Estimates, from a fitted model

Columns: ML-estimated thermal expansion coefficient α [10⁻⁶/K]; ML-estimated average volume per atom [Å³]; ML-estimated bulk modulus [GPa]
CuY0.06Ga0.94O4Nd = 11.2, 11.7, 144
Bi2Mg3S12Se3 = 13.6, 24, 30.4
Cd3HgI8 = 24.1, 38, 15.8
Zr0.9P0.1 = 8.3, 22, 102
AsOs = 8.1, 15.3, 215
O4SiSn = 4.7, 11.6, 133
H2LuO4Pr = 11.3, 11.4, 105
Be13Rh = 10.9, 8.4, 136
Be13Ta = 8.7, 8.7, 142
Ho0.94La0.06 = 10.3, 31, 40.6
CrMg3N4 = 8.1, 12.0, 117
Mn5Sn3 = 17.3, 17.6, 58
Zr0.85Ta0.15B2 = 6.1, 10.0, 243
O5TiTm2 = 8.0, 13.2, 143
O5S2 = 32.3, 16.0, 9.2
Ti3Si0.6Ge0.4C2 = 9.3, 12.1, 173